At the ML-r2SCAN level, tetragonal Na<sub>2</sub>TlBi<sub>3</sub>Pd<sub>6</sub>O<sub>12</sub> (P4/nmm, No. 129) (temperature: 300 K) shows a lattice thermal conductivity κ<sub>L</sub> of 4.3 W/mK. According to ML-r2SCAN+rVV10, rhombohedral K<sub>4</sub>SiSe<sub>3</sub> (R3c, No. 161) (temperature: 300 K) has a lattice thermal conductivity κ<sub>L</sub> of 0.56 W/mK.